ML estimates (not first-principles results)

When Ba2Ge2Te5 [Pna2_1, no. 33] is calculated with ML-r²SCAN+rVV10, the effective mass (holes) is 1.2 m₀.
We ran ML-r2SCAN meta-GGA on TlBa6Lu2Ta3O18 [I4/m, no. 87] and found that its effective mass (holes) is 2.4 m₀.
We ran ML-r2SCAN meta-GGA on RbKCd3O4 [Cm, no. 8] and found that its effective mass (holes) is 2.7 m₀.
We ran ML-r2SCAN meta-GGA on FrNa3Al3Si4BiO16 [P2/m, no. 10] and found that its effective mass (holes) is 7 m₀.